Surrogate-model predictions

| Formula | System | Functional | Pair binding energy (energy cost of separating the pair) for (I_Si–Pd_Si)^{1-} from I_Si^{0} + Pd_Si^{1-} [eV] |
|---|---|---|---|
| silicon-I | I_Si-Pd_Si complex | ML-HSE | 1.56 |